Estimates, from a fitted model

# ML-estimated forbidden gap [eV]
Y0.23Pr0.77VO4 = 3.3
CdSb2Te4 = 0.44
KTlSiS4 = 2.6
SbSe2 = 1.2
Mg2IrO3 = 1.0
Sr2MgP2 = 1.9
Ca2PdN2Cl2 = 1.6
KZnBiO3 = 2.7
LaCu0.5Ni0.5TeO = 1.2
CuMn2In0.5Tm0.5Se4 = 1.8
Sc0.85Al0.15I3O9 = 4.3
Ti0.9Cu0.1O2 = 2.8
Bi2BaSe4 = 0.66
Bi1.98Sb0.02O3 = 2.9
La2FeSe1.25S0.75O2 = 1.4
Li2Zr6O13 = 5.3